# Learned estimates of DFT results for real and hypothetical materials

Crystal	Space group	System	Method	Electron affinity [eV]
triclinic GdHf6NbO16	P1, no. 1	(1-21)-oriented surface, from the bulk band edges	ML-HSE06	2.80
Bi2B2TeSeF12	C2/m	(010) surface, from the bulk band edges	ML-r²SCAN	4.18
monoclinic Mg2Al2Te3Se	C2, no. 5	(001)-oriented surface, from the bulk band edges	ML-HSE06	3.41
HfCoSb	F-43m	(100) surface, from the bulk band edges	ML-HSE06	2.83
triclinic Sr6Ca7U3Cl4O20	P-1, no. 2	(11-3)-oriented surface, from the bulk band edges	ML-HSE06	2.28
monoclinic scandium(III) sulfide (Sc2S3)	C2/m, no. 12	(20-1)-oriented surface, from the bulk band edges	ML-HSE06	4.36
MgFeO2	R-3m	(11-20) surface, from the bulk band edges	ML-r2SCAN+U	1.22
orthorhombic lanthanum metaborate (LaB3O6)	Ibam, no. 72	(100)-oriented surface, from the bulk band edges	ML-r²SCAN	1.21
rhombohedral potassium metavanadate (KVO3)	R-3, no. 148	(0001)-oriented surface, from the bulk band edges	ML-r²SCAN	1.27
tetragonal Mg3Se2S	I-4m2, no. 119	(001)-oriented surface, from the bulk band edges	ML-r²SCAN	3.16
tetragonal Pb10S19	P42/n, no. 86	(100)-oriented surface, from the bulk band edges	ML-r²SCAN	4.18
La6Zr6Sc4Ti4O35	P-1	(010) surface, from the bulk band edges	ML-r²SCAN	2.89